A fitted model's guesses for possibly hypothetical materials (not simulated directly)

At the ML-r²SCAN level, Ag5SbO4S [P4/nmm] (remark: without LO-TO splitting) shows a highest zone-center phonon frequency of 677 cm⁻¹. According to ML-r²SCAN, CrFeNiS4 [Imma] (remark: without LO-TO splitting) has a highest zone-center phonon frequency of 384 cm⁻¹. According to ML-r²SCAN, CoSrAsO6 [P312] (remark: without LO-TO splitting) has a highest zone-center phonon frequency of 714 cm⁻¹. According to ML-r2SCAN+U+rVV10, Mn3Rb4Cl10 [Cm] (remark: without LO-TO splitting) has a highest zone-center phonon frequency of 284 cm⁻¹.